Rough figures, taken from calculations and perturbed at random

Q: What does approximate HSE06 give for a complex of Cd substituting for Ga and S substituting for N in wurtzite GaN?
A: The binding energy (Fermi level at the valence band's top) is 0.28 eV.

Q: What does approximate HSE06 give for substitutional Ga on the Hf sublattice beside Al replacing a Zr atom in Hf0.5Zr0.5O2 in hafnia's polar orthorhombic form, with Hf and Zr in alternate (001) planes (remark: some electrons of Al_Zr–Ga_Hf(-4) may be the host's own; the host may rearrange around Al_Zr–Ga_Hf(-4); some electrons of Ga_Hf(-3) may be the host's own; the host may rearrange around Ga_Hf(-3))?
A: The reaction energy gain for Al_Zr(-1) + Ga_Hf(-3) → Al_Zr–Ga_Hf(-4) is -0.12 eV.

Q: What does approximate HSE06 give for the Zn_Al-Cu_i complex in sapphire (Al2O3) (remark: Zn_Al–Cu_i can rearrange into a lower defect)?
A: The binding energy evaluated at mid-gap is 0.67 eV.

Q: What does approximate HSE06 give for S substituting for C paired with a vacancy on the Si sublattice at nearest-neighbour distance in 4H-SiC (remark: S_C–v_Si can rearrange into a lower defect; v_Si can rearrange into a lower defect)?
A: The reaction energy gain for S_C(+2) + v_Si(-2) → S_C–v_Si(0) is 4.86 eV.